formula	method	remark	work of separation [J/m²]
TiSi2(001) (C54 structure)/Ni(001) interface	ML-r2SCAN+rVV10	this method failed a lab check	4.73
SrO-terminated SrTiO3(001) (cubic perovskite type)/Os(0001) interface	ML-r2SCAN+rVV10	this method failed a lab check	0.82
YAlO3(001) (orthorhombic perovskite type)/Ir(111) interface	ML-r2SCAN+rVV10	this method failed a lab check	1.62
LiCl(001) (rock salt type)/In(101) interface	ML-r2SCAN+rVV10	this method failed a lab check	0.25
N-terminated Ta2N(−12−11) (ε-Fe2N type)/Ru(0001) interface	ML-r2SCAN+rVV10	this method failed a lab check	4.18
Mo-terminated SrMoO3(001) (cubic perovskite type)/Rh(001) interface	ML-r2SCAN+rVV10	this method failed a lab check	2.93
Mo2C(110) (ζ-Fe2N type)/Cd(0001) interface	ML-r2SCAN+rVV10	this method failed a lab check	2.43
VSi-terminated V3Si(001) (A15 type)/Ag(111) interface	ML-r2SCAN+rVV10	this method failed a lab check	2.59
Ta-terminated Ta2AlC(0001) (211 MAX type)/CuZn(110) interface	ML-r2SCAN+rVV10	this method failed a lab check	4.20
Fe(110) on ZrO2-ended BaZrO3(001) (cubic perovskite structure)	ML-r2SCAN+rVV10	this method failed a lab check	1.54
Zn(0001) on MgTiO3(0001) (ilmenite structure)	ML-r2SCAN+rVV10	this method failed a lab check	0.68
WO2(111) (tugarinovite type)/Sb(0001) interface	ML-r2SCAN+rVV10	this method failed a lab check	0.68